| Compound | Symmetry | System | Method | Remark | Result |
|---|---|---|---|---|---|
| Mg3B2N4 | I-4 | interstitial Na | ML-HSE | further charges may be stable | (+/0) CTL above the VBM 3.69 eV |
| orthorhombic SrLa₃Ga₆Ag₂₀Pd₂ | Immm | - | ML-r²SCAN, quasi-harmonic to first order | - | mean linear thermal expansion coefficient at 300 K from r2SCAN 18.1 ×10⁻⁶ K⁻¹ |
| a-Se₆₈Sb₁₉Ga₁₃ | - | - | ML-r²SCAN+rVV10 | a learned potential made the glass | mass density (ρ) 4.91 g/cm³ |
| a-Se₅₄Ge₂₇Ga₁₉ | - | - | ML-r²SCAN | a learned potential made the glass | static k value 16.5 |
| monoclinic CaCuMo₂O₈ | P2₁ | - | ML-r²SCAN+U | - | incompressibility 65 GPa |
| amorphous Ge23Sb26As7Se44 | - | - | ML-r²SCAN+rVV10 | a learned potential made the glass | formation energy E_f -0.09 eV atom⁻¹ |
| C7H10CuCl2O6 | P-1 | - | ML-r²SCAN+rVV10 | - | formation energy from the elements -0.60 eV atom⁻¹ |
| monoclinic CdGa₂Se₂S₂ | C2 | - | ML-r²SCAN | without LO-TO splitting | ω_max(Γ) 338 cm-1 |
| LaScO₃/Ba₀.₅Sr₀.₅Hf₀.₇₅Sn₀.₂₅O₃ heterostructure, coherently strained to (001)-oriented SrZrO₃ | - | - | an ML model of a dielectric-dependent hybrid + spin-orbit coupling | this method failed a lab check | conduction-band offset (second layer minus the first layer) -0.18 eV |
| P-3m1 Ba₅Nb₄O₁₅(0001) with a P6₃/mmc Ru(10-10) overlayer | - | - | ML-r²SCAN+rVV10 with HSE06 band edges | this method failed a lab check | electron Schottky barrier 0.28 eV |
| a-HfSiO₄/crystalline Hf₃RuC₄ interface, with 4.5 O/nm² at the interface | - | - | ML-r²SCAN | a learned potential made the glass; this method failed a lab check | effective metal work function 4.03 eV |
| monoclinic KBe₂La₃O₇ | C2/c | - | ML-r²SCAN | - | predicted bandgap energy 4.30 eV |